Formula  Symmetry  Case  Functional  Remark  Result
Mg3B2N4  P1  -  ML-r2SCAN  without LO-TO splitting  maximum zone-center phonon frequency (no LO-TO splitting) 1715 cm-1
fcc palladium  -  single silver impurity atom  ML-r2SCAN  -  ΔH_sol (elemental solute reference) -0.01 eV